Estimated by a model fitted to DFT

crystal	theory	interface separation energy [J/m^2]
KF(100) (Fm-3m) on top of DyCl3(001) (Cmcm)	estimated r²SCAN+rVV10	0.14